Tb2CoGa8 [P4/mmm] by ML-r2SCAN meta-GGA → bulk modulus B 86 GPa
amorphous Si41P33Ca26 oxide by ML-r2SCAN meta-GGA (remark: a learned potential made the glass) → ε(0) 6.02
a-GeSe (atomic ratio Ge:Se = 51:49) by ML-r2SCAN+rVV10 (remark: a learned potential made the glass) → modulus of elasticity 31.5 GPa
AgZn [Pm-3m], (111) surface by ML-r2SCAN meta-GGA → E_vac − E_F 4.30 eV
In0.0625Al0.9375As0.0625P0.9375–AlAsP (37.5% P) heterointerface grown on Al0.9375Ga0.0625P(110) by ML-HSE06 + SOC (remark: this method failed a lab check) → barrier height for holes going from In0.0625Al0.9375As0.0625P0.9375 to AlAs0.625P0.375 -0.38 eV
Hf4MnIn8Ga [Amm2] by ML-r2SCAN meta-GGA → unscreened plasma frequency 3.00 eV
TaMo2 [I4/mmm] by ML-r2SCAN meta-GGA → unscreened plasma frequency 6.93 eV
In0.0625Ga0.9375As0.625P0.375–In0.0625Al0.1875Ga0.75As0.875Sb0.125 heterointerface grown on GaAs(001) by ML-HSE06 + SOC (remark: this method failed a lab check) → barrier height for holes going from In0.0625Ga0.9375As0.625P0.375 to In0.0625Al0.1875Ga0.75As0.875Sb0.125 -0.27 eV
Pt4Zn3In [I4/mmm] by ML-r2SCAN meta-GGA → shear elastic modulus 66 GPa
Sr2ZrMoO6 [C2/m] by ML-r2SCAN+U → effective mass of a hole (m*_h) 5.1 m₀
YAgSe2 [P2_12_12_1], point defect Mg_Y, optimal growth conditions for forming the defect by ML-r2SCAN with HSE06 band edges (remark: further charges may be stable) → defect formation energy at mid-gap -0.07 eV
bilayer of BiBr3 by ML-r2SCAN+rVV10 (remark: this method failed a lab check) → ideal work of separation 0.179 J m⁻²
KSb2Se4 [P-1] by ML-HSE06 hybrid DFT → estimated energy gap 1.52 eV
Pt2ZnGe2 [P-3m1] by ML-r2SCAN meta-GGA → formation enthalpy -0.37 eV per atom
Au3NbTe4 [P-43m], point defect As_Te, optimal growth conditions for forming the defect by ML-r2SCAN+rVV10 with HSE06 band edges (remark: further charges may be stable) → defect formation energy at mid-gap 0.39 eV
monolayer GeS on Ni(100) by ML-r2SCAN+rVV10 → unrelaxed W_sep 3.51 J m⁻²